These calculated values have been blurred a little, so none is exact.

Result for an AlAsP (P content 43.75%)/InGaP (In content 43.75%) heterostructure (substrate: GaAs(001)), approximate HSE06 with spin–orbit coupling level, hole barrier from the first layer into the second: -0.4 eV.
What does approximate r2SCAN+rVV10 with HSE06 band edges give for the electron barrier from the lower sheet into the upper of MgBr2 on Mo0.25W0.75Se2? 0.9 eV.
Checked the approximate r2SCAN+rVV10 with HSE06 band edges valence offset (film less substrate) for monoclinic BaBiO3 (010) on top of rhombohedral SrCN2 (11-20) and got about -0.22 eV.
The electron barrier from the first layer into the second for a SiGe (Ge content 84.375%)/SiGe (Ge content 50%) heterostructure (substrate: Si0.5Ge0.5(001)), according to approximate HSE06 with spin–orbit coupling, is about 0.0 eV.
Going by approximate r2SCAN, the energy relative to the main interface site (in place of Ge, in the interior of Si0.75Ge0.25) for a substitutional Mg impurity (Ge or Si site) at the Si0.75Ge0.25-on-Si(110) interface (1.19×10¹⁴ per cm²) (remark: another sort of site lies lower; the alloy is an ordered stand-in) should be about 0.0 eV.
This section concerns cubic SiGe (110) on top of trigonal Ag2BaS2 (0001), whose conduction offset (film less substrate) in approximate r2SCAN+rVV10 with HSE06 band edges is about 0.4 eV.
The segregation energy (from the interior of In0.25Ga0.75As) that approximate r2SCAN assigns to Bi in place of As at the interface of In0.25Ga0.75As on GaAs(001) (1.56×10¹⁴ per cm²) is about -0.07 eV.
System: the complex formed by O at a substitutional site and Ge at a substitutional site in diamond (C); functional: approximate HSE06; transition level above valence band (-1/-2): 4.93 eV.
This section concerns interstitial H next to interstitial O in hexagonal La2O3 (P-3m1) (remark: the host may rearrange around O_i(+2)), whose binding energy (positive if they attract) (Fermi level at the host's own trapped hole's level) in approximate HSE06 is about -0.75 eV.
